Surrogate-model predictions

We ran ML-predicted DFT-HSE06 on the (H_i + N_i) complex in bixbyite Y2O3 (remark: shallow levels aren't counted) and found that its transition level above valence band (-2/-4) is 4.8 eV. When the (Ba_Zn + P_Zn) complex in ZnO is calculated with ML-estimated DFT-HSE06, the binding energy (positive if they attract) (Fermi level at the conduction band's bottom) is 0.48 eV. We ran ML-DFT-HSE06 on the (N_O + V_Hf) complex in monoclinic HfO2 (remark: shallow levels aren't counted) and found that its transition level above valence band (+4/+3) is 0.27 eV. We ran ML-DFT-HSE06 on the (Zr_Ga + Fe_i) complex in GaP and found that its binding energy (positive if they attract) (Zr_Ga(+1) + Fe_i(0) → Zr_Ga–Fe_i(+1)) is 0.28 eV.